Surrogate-model predictions

According to ML-estimated HSE06, the nearest-neighbour pair of the Hf vacancy and the In_Hf substitutional defect in m-HfO2 has a defect-pair binding energy for In_Hf(0) + v_Hf(+1) → In_Hf–v_Hf(+1) of 0.71 eV.